Estimates for ideal, clean interfaces

Pm-3m LiTl(100) on P-3m1 CaCd2Sb2(10-11) by ML-estimated r²SCAN+rVV10 (remark: this method failed a lab check: work of separation) => interfacial work of separation 0.84 J m-2
Li2CeN2(0001) [P-3m1]/MgO2H2(0001) [P-3m1] by ML-estimated r²SCAN+rVV10 => interfacial work of separation 0.79 J m-2
Ba(110) on B-ended ScB2(0001) (aluminium diboride structure) by ML-estimated r²SCAN+rVV10 (remark: this method has passed no lab check, and failed one on pairs that react) => interfacial work of separation 3.11 J m-2
manganese arsenide (10-10) [P6_3/mmc]/dysprosium dihydride (111) [Fm-3m] by ML-estimated r²SCAN+rVV10 => interfacial work of separation 1.53 J m-2
YCu5(0001) [P6/mmm]/RbNdS2(10-14) [R-3m] by ML-estimated r²SCAN+rVV10 (remark: this method failed a lab check: work of separation) => interfacial work of separation 1 J m-2
rhodium(100) [Fm-3m]/barium titanate (110) [P4mm] by ML-estimated r²SCAN+rVV10 (remark: this method failed a lab check: work of separation) => interfacial work of separation 1.59 J m-2
P63/mmc Hf(10-11) on R-3m BaTiF6(01-12) by ML-estimated r²SCAN+rVV10 (remark: this method failed a lab check: work of separation) => interfacial work of separation 1.75 J m-2
Pnma IrSi(010) on Cmcm YGe(001) by ML-estimated r²SCAN+rVV10 => interfacial work of separation 2.59 J m-2
ditantalum boride (001) [I4/mcm]/Cs2HgO2(101) [I4/mmm] by ML-estimated r²SCAN+rVV10 (remark: this method failed a lab check: work of separation) => interfacial work of separation 0.59 J m-2
BaPdS2(110) [Cmcm]/strontium molybdate (101) [I4_1/a] by ML-estimated r²SCAN+rVV10 => interfacial work of separation 0.85 J m-2
molybdenum(110) on Ti-ended Ti2SC(0001) (211 MAX type) by ML-estimated r²SCAN+rVV10 (remark: this method has passed no lab check, and failed one on pairs that react) => interfacial work of separation 4.63 J m-2
dimolybdenum boride (101) [I4/mcm]/Cu3VS4(110) [P-43m] by ML-estimated r²SCAN+rVV10 (remark: this method failed a lab check: work of separation) => interfacial work of separation 2.98 J m-2